Machine-learning estimates, not calculations

Calculations on the BaO2 (110)/Si (111) interface with ML-r2SCAN+rVV10 yield a work of separation (WoS) of 0.81 J/m². Calculations on the PbI2 (0001) [4H polytype]/Sr3As4 (010) interface with ML-r2SCAN+rVV10 yield a work of separation (WoS) of 0.29 J/m². With ML-r2SCAN+rVV10, we obtain for Fm-3m Ag(100) on Fm-3m SnTe(100) (remark: this method failed a lab check: work of separation) a work of separation (WoS) of 1.13 J/m². With ML-r2SCAN+rVV10, we obtain for the Ti3O (10-10)/SiO2 (001) [I-42d] interface (remark: this method failed a lab check: work of separation) a work of separation (WoS) of 3.42 J/m². With ML-r2SCAN+rVV10, we obtain for P6/mmm SrPd5(10-10) on Pm-3m CuAu3(110) a work of separation (WoS) of 2.98 J/m². Calculations on the PaAs2 (001)/NiAl (110) interface with ML-r2SCAN+rVV10 yield a work of separation (WoS) of 1.8 J/m². With ML-r2SCAN+rVV10, we obtain for the RbN3 (001)/RuSb2 (010) interface a work of separation (WoS) of 0.67 J/m². Calculations on Pm-3m AuZn(110) on Pmmn RuB2(100) with ML-r2SCAN+rVV10 yield a work of separation (WoS) of 2.72 J/m². With ML-r2SCAN+rVV10, we obtain for Ag(111) on MoC(10−10) (tungsten carbide structure) (remark: this method has passed no lab check, and failed one on pairs that react) an interfacial cleavage energy of 2.55 J/m². With ML-r2SCAN+rVV10, we obtain for the hexagonal MoTe2 (0001)/K2Pt (111) interface a work of separation (WoS) of 0.34 J/m². With ML-r2SCAN+rVV10, we obtain for I4/mcm Zr2Si(101) on Immm RbO(013) (remark: this method failed a lab check: work of separation) a work of separation (WoS) of 0.71 J/m². With ML-r2SCAN+rVV10, we obtain for Fm-3m ZrC(100) on P6/mmm LaCu2(10-11) a work of separation (WoS) of 1.95 J/m². With ML-r2SCAN+rVV10, we obtain for the Pa (110)/ZnAl2O4 (110) interface (remark: this method failed a lab check: work of separation) a work of separation (WoS) of 2.64 J/m². With ML-r2SCAN+rVV10, we obtain for the GeS (100)/hexagonal CdSe (0001)A interface a work of separation (WoS) of 0.32 J/m². With ML-r2SCAN+rVV10, we obtain for the Mo2B (001)/Zr5Te4 (100) interface a work of separation (WoS) of 2.11 J/m². Calculations on the Mo2N (100)/Cu2HgSiSe4 (010) interface with ML-r2SCAN+rVV10 (remark: this method failed a lab check: work of separation) yield a work of separation (WoS) of 1.52 J/m². Calculations on P4/nmm LaCuOS(102) on R-3m SmSI(0001) with ML-r2SCAN+rVV10 yield a work of separation (WoS) of 0.36 J/m². Calculations on the Tl (10-11)/Nb3Se4 (10-10) interface with ML-r2SCAN+rVV10 yield a work of separation (WoS) of 1.02 J/m². Calculations on the AlN (11-20)/Sr2Ge (001) interface with ML-r2SCAN+rVV10 yield a work of separation (WoS) of 1.01 J/m². With ML-r2SCAN+rVV10, we obtain for the Zr5Si3 (10-11)/Ta4AlC3 (0001) interface a work of separation (WoS) of 3.68 J/m². With ML-r2SCAN+rVV10, we obtain for the Pd (100)/SiS2 (110) interface (remark: this method failed a lab check: work of separation) a work of separation (WoS) of 0.99 J/m². Calculations on the rhombohedral BaTiO3 (11-20)/CuBr (110) interface with ML-r2SCAN+rVV10 yield a work of separation (WoS) of 0.8 J/m². Calculations on the Fe (110)/SiC (10−10) (4H structure) interface with ML-r2SCAN+rVV10 (remark: this method failed its lab check) yield an interfacial cleavage energy of 3.66 J/m². With ML-r2SCAN+rVV10, we obtain for P63/mmc Nb2GaC(0001) on I41/amd Sn(100) a work of separation (WoS) of 3.22 J/m².